## monoclinic thorium tritelluride [P21/m, monoclinic], iodine at the tellurium position, at the allowed chemical potentials that minimize its formation energy
ML-r²SCAN+rVV10 with HSE06 band edges results
remark: further charges may be stable
formation energy with the Fermi level at midgap: 0.6 eV